Machine-learning estimates for known or invented materials (not first-principles results)

[ML-r²SCAN] MoNiTi3 in Cmcm, orthorhombic: Drude plasma frequency = 2.90 eV
[ML-r²SCAN] F4Si (001) surface in P21/c, monoclinic, from the bulk band edges: ionization potential (IP) = 10.80 eV
[ML-r²SCAN] O3RuSr (101) surface in Pnma, orthorhombic: surface energy γ = 1.35 J/m^2
[ML-HSE06 + SOC] GaSb/AlN heterojunction, strained to GaN (10−10) (remark: this method failed a lab check): VBO (GaSb − AlN) = 2.54 eV